According to ML-r2SCAN meta-GGA, Au1 Sn1 Y1 (P222_1, no. 17) has an incompressibility K of 86 GPa.

According to ML-r2SCAN meta-GGA, Cu4 Zr7 (P1, no. 1) has a ρλ of 27.2 ×10⁻¹⁶ Ω m².

At the ML-r2SCAN meta-GGA level, Au2 Ba3 In9 (Immm, no. 71) shows a predicted E_g (with SOC) of 0.00 eV.

According to ML-r2SCAN meta-GGA, IrS2 (Pa-3) has a lowest plasmon frequency of 22.4 eV.

According to ML-r2SCAN+rVV10 shifted to the HSE06 gap, Cl6 Ra1 Sb1 Tl1 (P-1, no. 2) has a direct absorption edge (α = 1 μm⁻¹) of 4.25 eV.

According to ML-r2SCAN meta-GGA, Au1 Hf1 Rh1 Zr1 (F-43m, no. 216) has a theoretical density of 12.9 g/cm3.

According to ML-r2SCAN meta-GGA, O14 P3 V1 Zn2 Zr1 (P2_1, no. 4) has a v_l of 5.45 km s⁻¹.

At the ML-r2SCAN meta-GGA level, As12 Lu1 Mn4 (Im-3, no. 204) shows a V/N of 18.6 Å^3/atom.